Predictions of a model fitted to DFT for materials that may not exist.

With ML-r2SCAN+rVV10, we obtain for PtSi64(100) surface in No. 215 an IP of 4.96 eV.

With ML-r2SCAN+D4, we obtain for HfSnSe4(010) surface in No. 36 an IP of 5.38 eV.

With ML-r²SCAN, we obtain for the (2-1-12) surface of LaAlTeO6 in P312 an IP of 6.60 eV.

With ML-r2SCAN+rVV10, we obtain for the (10-12) surface of CaAgP in P63/mmc an IP of 3.47 eV.

Calculations on LiPb3GeS4Br3(10-10) surface in No. 173 with ML-r²SCAN yield an IP of 6.17 eV.

Calculations on Cs3Bi(110) surface in No. 12 with ML-r2SCAN+rVV10 yield an IP of 1.89 eV.

Calculations on Li5SiP3(001) surface in No. 84 with ML-r²SCAN yield an IP of 3.98 eV.

Calculations on Sn2(PO4)F(001) surface in No. 113 with ML-r2SCAN+rVV10 yield an IP of 5.90 eV.

Calculations on BeAl2S4(100) surface in No. 82 with ML-r2SCAN+rVV10 yield an IP of 6.59 eV.

With ML-r2SCAN+rVV10, we obtain for Sb2Te5(11-1) surface in No. 12 an IP of 4.94 eV.

Calculations on the (01-11) surface of RaMg2As2 in P-3m1 with ML-r2SCAN+rVV10 yield an IP of 3.67 eV.

Calculations on the (001) surface of CaAg2Te2 in Pnma with ML-r2SCAN+rVV10 yield an IP of 4.89 eV.